Learned estimates of DFT results for possibly hypothetical materials (not simulated directly).

[ML-r2SCAN+rVV10] ordered In2.625Ga0.375Te4 (I4mm): formation energy per atom including spin-orbit coupling = -0.38 eV atom⁻¹
[ML-HSE06 with spin–orbit coupling] InGaAs (In fraction 0.3125)/Al0.5625Ga0.4375As0.0625Sb0.9375 heterostructure, strained to AlAs0.3125Sb0.6875 (001): predicted energy gap of In0.3125Ga0.6875As = 0.336 eV
[ML-r²SCAN] SrRuV2O8 (C2/m): splitting between the lowest CB and the next like-spin CB = 0.13 eV
[ML-r²SCAN] Sr2SnS3F2 (Pnma), at 300 K: volumetric specific heat at constant volume = 1.80 MJ/(m³ K)
[ML-r2SCAN+rVV10 shifted to the HSE06 gap] Gd2TeS2 (P-3m1): RI (long-wavelength limit) = 2.66
[ML-r2SCAN+rVV10 shifted to the HSE06 gap] C12H10F2Li4Zn (C2/c): RI (long-wavelength limit) = 1.75
[ML-r²SCAN] Sc3RuAl2 (P4/mmm): E = 150 GPa
[ML-r²SCAN] foordite (SnNb2O6), at 300 K: specific-heat-weighted anharmonic phonon linewidth in percent of frequency = 3.93
[ML-r²SCAN] Zr4Rh3Pd (R-3m): ω_p,min = 4.34 eV
[ML-r²SCAN] CrSi4O11 (Imm2), at 300 K: frequency below which phonons contribute 50% of κ_L = 118 cm^-1
[ML-r2SCAN with spin–orbit coupling] Ca3Pd2O6 (C2/c): r2SCAN+SOC band gap = 1.71 eV
[ML-r2SCAN+rVV10 with HSE06 band edges] Pb(111)/SrTiO3(110) interface (remark: this method failed a lab check): E_F − E_v at the interface = 3.18 eV